Throughout this document, values are a machine-learned model's estimates of what the named functional would produce, not calculations or measurements. Some random noise has been added.

Checked the ML-HSE06 pair binding energy (energy of the isolated neutral defects minus that of the neutral pair) for the nearest-neighbour pair of P occupying one O site and an extra Zr atom between lattice sites in tetragonal SrTiO3 and got 3.7 eV.
When H on the O sublattice immediately neighbouring Au substituting for Ti in anatase TiO2 is treated with ML-HSE06, the pairing energy (isolated neutral defects minus neutral pair, positive if bound) is 2.2 eV.
For substitutional Bi on the La site paired with an extra Cu atom between lattice sites at nearest-neighbour distance in hexagonal La2O3 (remark: all defects neutral), we find the ML-HSE06 binding energy to be 1.35 eV.
In the case of a single Cl atom replacing S and the Te-on-S substitution in adjacent positions in the WS2 (P63/mmc) lattice, the defect-pair binding energy (all species neutral, positive for attraction) from ML-HSE06 is 0.07 eV.
For one Re atom in place of a host Ti atom and the S-on-O substitution on neighbouring sites in TiO2 (I41/amd), ML-HSE06 gives the complex binding energy (sum of the two neutral formation energies minus that of the neutral pair) as about 1.2 eV.
In this work, the pairwise binding energy for C substituting for O and P substituting for Sn side by side in SnO (P4/nmm) (remark: all defects neutral) at the ML-HSE06 level is 1.30 eV.
With exchange and correlation described by ML-HSE06, the neutral-pair binding energy (positive when the pair is more stable than its separate neutral parts) for the Se_C substitutional defect directly beside interstitial Ta in SiC (P63mc) is about 0.07 eV.
Note that the ML-HSE06 binding energy (separated minus paired, all defects neutral) for one Cu atom in an interstitial position immediately neighbouring one C atom in an interstitial position in GaAs is about 1.8 eV.
Q: What is the ML-HSE06 defect-pair binding energy for a vacancy on the In sublattice and the Mn_i defect side by side in zinc-blende InP (remark: all defects neutral)? A: about 4.3 eV.
System: the first-neighbour pair formed by interstitial Ru and one P atom in place of a host Se atom in ZnSe; functional: ML-HSE06; binding energy (cost of moving the two defects far apart, all species neutral): 2.8 eV.
ML-HSE06 predicts the defect binding energy (pair and separate parts all uncharged, positive means bound) for zircon, ZrSiO4 with the Zr interstitial sitting right next to the Mn_i defect to be 0.1 eV.
